Surrogate-model predictions

| compound | case | method | remark | result |
|---|---|---|---|---|
| monoclinic Ga2O3 | Cd occupying one Ga site next to Zr occupying one Ga site | ML-HSE06 | shallow levels aren't counted | E_C − ε(+1/0) 3.62 eV |
| α-Al2O3 | Na-on-Al substitution with substitutional Zn on the Al site as its nearest neighbour | estimated HSE06 | shallow levels aren't counted | CBM-referenced depth of ε(-1/-2) 6.43 eV |